Estimated by a model fitted to DFT

1. LaP (100) (Fm-3m)/UO3 (100) (Pm-3m): ML-r2SCAN+rVV10 interface separation energy 1.5 J m-2